formula & space group & system & theory & HSE06 adsorption energy of OH [eV] \\
\hline
HfSc2C3 & P-3m1 & (11-22) surface & an ML model of the study of adsorption in HSE06 (starting from r2SCAN's structures) & -1.95 \\